Surrogate-model predictions

Compound, Space group, System, Functional, Remark, Result
theta-Al2O3, -, nearest-neighbour configuration of Nb at a site normally held by Al and substitutional I on the O site, ML-estimated HSE06, -, complex binding energy for total charge +2 -0.12 eV
SiC, P63mc, "Mn migration by the interstitial mechanism, 4H, charge +2", ML-predicted r2SCAN, -, migration barrier 2.89 eV
hexagonal La2O3, -, substitutional Sr on the La sublattice beside substitutional Mo on the La sublattice, ML-predicted HSE06, shallow levels aren't counted, -2/-3 transition level relative to the CBM (downward) 0.48 eV
HfZrO4, Pc, "Al_Zr-Cr_i pair, an ordered alloy", ML-estimated HSE06, shallow levels aren't counted, +1/0 level relative to the VBM 3.22 eV
ZnTe, F-43m, "Zn-site Ti with an adjacent Zn vacancy carrying total charge 0, zinc-blende", ML-r2SCAN, -, kinetic barrier to long-range diffusion 1.4 eV
BAs, -, "Cd_i in charge state +2, zinc-blende", ML-estimated r2SCAN, -, migration barrier 1.31 eV
SnO2, -, "vacancy-assisted Br on O sites (with V_O) [+1], rutile", ML-r2SCAN, -, long-range migration barrier 3.02 eV
alpha-quartz SiO2, P3221, C replacing an O atom next to Zn replacing a Si atom, estimated HSE06, shallow levels aren't counted, -2/-3 thermodynamic level (from VBM) 6.63 eV
SiGe, F-43m, "Nb_i carrying total charge +1, ordered zinc-blende", ML-predicted HSE06, -, migration energy 1.87 eV
GeO2, P42/mnm, "Mn_int in the +2 charge state, rutile", ML-r2SCAN, -, migration energy 0.56 eV
C, -, "Cl atom at an interstitial site, q = 0, diamond-cubic", ML-HSE06, -, energy barrier for diffusion (excluding formation) 1.92 eV
beta-Si3N4, P63/m, Al_Si-Mn_Si complex, ML-HSE06, shallow levels aren't counted, +1/0 charge-state transition energy above the VBM 0.11 eV
HfO2, Pca21, "In migration by the interstitial mechanism, polar orthorhombic, charge +1", estimated HSE06, -, hopping barrier for long-range diffusion 1.68 eV
wurtzite GaN, P63mc, substitutional Cl on the N sublattice next to a Mo atom occupying a Ga site, estimated HSE06, shallow levels aren't counted, +1/0 charge-state transition energy above the VBM 2.95 eV
C-type Sc2O3, -, C in place of one O atom next to F replacing an O atom, ML-HSE06, shallow levels aren't counted, +7/+5 transition level relative to the CBM (downward) 3.78 eV
h-BN, P63/mmc, H interstitial immediately neighbouring Zn on the B sublattice, surrogate HSE06, shallow levels aren't counted, transition level above valence band (+1/0) 0.28 eV
germanium, -, S_Ge-O_i complex, estimated HSE06, -, binding energy for S_Ge(0) + O_i(0) → S_Ge–O_i(0) 0.62 eV
silicon, -, Ag on Si's site next to interstitial Co, surrogate HSE06, -, binding energy of the pair in charge state -1 1.39 eV
bixbyite Y2O3, -, complex of As at an Y site and C on the O site, ML-HSE06, -, binding energy (positive if they attract) (between neutral defects) 3.18 eV
orthorhombic Si2N2O, -, diffusing Hf interstitials with charge +1, ML-estimated HSE06, -, hopping barrier for long-range diffusion 1.16 eV
CuAu-I ordered InGaAs2, P-4m2, "C_Ga-H_i complex, an ordered alloy", ML-predicted HSE06, shallow levels aren't counted, transition level below conduction band (+2/+1) 0.33 eV
beta-Ga2O3, C2/m, substitutional molybdenum on the gallium sublattice beside substitutional magnesium on the gallium sublattice, estimated HSE06, -, energy gain upon Mg_Ga(-1) + Mo_Ga(+3) → Mg_Ga–Mo_Ga(+2) 1.25 eV
monoclinic ZrO2, P21/c, extra H atom between lattice sites directly beside the Te-on-O substitution, ML-estimated HSE06, shallow levels aren't counted, transition level above valence band (+1/-1) 3.98 eV
SnO, P4/nmm, "+3 state of Br_O with a neighbouring V_O, tetragonal", ML-predicted r2SCAN, -, rate-limiting migration barrier 1.59 eV